All values below are estimates from a machine-learned model of what the named method would give, not calculations or measurements. Some random noise has been added.

Going by ML-predicted r2SCAN meta-GGA, the interface segregation energy (referenced to the dopant inside the semiconductor, negative if the best interface site attracts it) for phosphorus on the Ge sublattice at the buried interface of Ti<sub>5</sub>Si<sub>3</sub>-covered Ge(100) (remark: an idealized interface) should be -2.2 eV.
Turning to a vacancy whose nearest neighbours include two Sn and two Ge in diamond cubic Si (Fd-3m), the ML-predicted HSE06 hybrid DFT total neutral-cluster binding energy amounts to about 3.1 eV.
Going by ML-predicted r2SCAN meta-GGA, the relaxed film-substrate work of separation for Pb(111) on B-terminated VB<sub>2</sub>(0001) (aluminium diboride structure) with 5.8 titanium atoms per square nanometre where the two meet (remark: not checked against measurements) should be 2.0 J/m^2.
What does ML-predicted r2SCAN meta-GGA give for the interfacial work of separation (both surfaces relaxed, impurity retained by the one that binds it more strongly) of a film of Au(001) on Ru-terminated RuSi(111) (caesium chloride structure) with 9.4e14 atoms/cm² of chlorine at the interface (remark: not checked against measurements)? 0.20 J/m^2.
Result for lithium at an interstitial site at the interface of Yb on Si(100) (remark: an idealized interface), ML-predicted r2SCAN meta-GGA level, best-site segregation energy: -0.1 eV.
As for Mg-terminated MgB<sub>2</sub>(0001) (aluminium diboride structure) coated with AgMg(110), with 12.3 atoms/nm² of chlorine at the boundary (remark: not checked against measurements), the work of separation (relaxed separated slabs minus the joined interface, per unit area, with the impurity on its preferred side) with ML-predicted r2SCAN meta-GGA comes out at 0.2 J/m^2.
ML-predicted HSE06 hybrid DFT | a pair made of antimony at the selenium position and an interstitial vanadium atom in 2H-Se2W | E_b (neutral defects, positive means attraction) | 1.7 eV
Using ML-predicted HSE06 hybrid DFT, we find that the pair binding energy for neutral defects (positive means attraction) for a pair made of Fe at an interstitial site and a substitutional O dopant in silicon (Si) is 1.74 eV.
Here the dopant segregation energy for an interstitial iron atom in the interfacial region of Pd/SiGe(100) (remark: an idealized interface) is given by ML-predicted r2SCAN meta-GGA as -1.72 eV.
The ML-predicted HSE06 hybrid DFT data give the binding energy E_b (neutral pair from neutral constituents, positive = bound) for a nearest-neighbor Be_B–Mg_B pair in boron nitride (BN) (No. 216) as 1.0 eV.
Based on ML-predicted HSE06 hybrid DFT, the binding energy (positive if they attract) (between neutral defects) for Sc_Si–Al_Si in zincblende Si0.5Ge0.5 (F-43m, no. 216, an ordered alloy) is estimated at 0.5 eV.
We report the ML-predicted HSE06 hybrid DFT pair binding energy (positive if bound) for neutral defects for the Te-Mg pair (Te_S–Mg_Mo) in 2H-molybdenum disulfide as 0.0 eV.
Within the ML-predicted HSE06 hybrid DFT approximation, the trapping energy (energy released when the neutral cluster binds one more neutral interstitial) for one sodium atom in an interstitial position attached to the GaV complex in silicon takes the value 2.50 eV.
For B-terminated NbB<sub>2</sub>(0001) (aluminium diboride structure) covered first with 4.0e14 atoms/cm² of oxygen and then with CuAu(101) (remark: this method has passed no lab check, and failed one on pairs that react), the relaxed adhesion energy (work per area to split the interface, minimized over which surface keeps the impurity) expected from ML-predicted r²SCAN+rVV10 is about 1.20 J/m^2.
Note on a layer of Co(0001) on a substrate of HfO<sub>2</sub>(111) (baddeleyite structure) with oxygen at 4.1 atoms per nm² sandwiched between them (remark: not checked against measurements): work of adhesion (energy per area to part the interface into relaxed surfaces, leaving the impurity where the energy is lower) with ML-predicted r2SCAN meta-GGA is 1.2 J/m^2.
For the La(111)/Ti<sub>2</sub>N(101) (anti-rutile structure) junction incorporating 4.4 atoms of boron per square nanometre (remark: this method has passed no lab check, and failed one on pairs that react), ML-predicted r²SCAN+rVV10 gives the relaxed work of adhesion as 2.67 J/m^2.
